Surrogate-model predictions for real and hypothetical materials.

| formula | space group | functional | remark | result |
|---|---|---|---|---|
| VGa3Ru6Au2 | Fd-3m, no. 227 | ML-GGA-PBEsol | - | estimated band gap 0.00 eV |
| LiPd2Cu2 | R-3m, no. 166 | ML-r²SCAN | - | plasma energy in r2SCAN 5.76 eV |
| Ta(111) contact to monolayer SnO | - | ML-r2SCAN+rVV10 with HSE06 band edges | this method failed a lab check | electron barrier 1.83 eV |
| melt-quenched amorphous Al-Hf-Mg-O-N (cation ratio Al:Hf:Mg = 55:34:11, N/(N+O) = 0.14) | - | ML-r2SCAN+rVV10 | a learned potential made the glass | Young's modulus 155 GPa |
| Ag2HgGeTe2S2 | Fmm2, no. 42 | ML-r²SCAN | - | hole mass 0.53 m_e |
| MgAl2SiSe6 | P-4, no. 81 | ML-r2SCAN+rVV10 | - | formation energy -0.93 eV per atom |
| amorphous Si60B23La9Lu8 oxide | - | ML-r2SCAN+rVV10 | a learned potential made the glass | formation energy -3.01 eV/atom |
| YIn4Fe5 | P4/mmm, no. 123 | ML-r²SCAN | - | plasma frequency 3.59 eV |